RbTlS₂O₈F₂ (space group #2); ML-HSE06; predicted band gap Eg: 3.28 eV
Sc2Ni6C (space group Fm-3m); ML-r2SCAN; formation enthalpy: -0.37 eV atom⁻¹
Rb₃Te (space group #86), single Te ↔ Rb site swap, charge: 0; ML-r2SCAN; energy cost of swapping two nearby atoms: 2.68 eV
amorphous Ba44Nb22Ti22Hf12 oxide; ML-r2SCAN (remark: a learned potential made the glass); zero-frequency dielectric constant: 15.9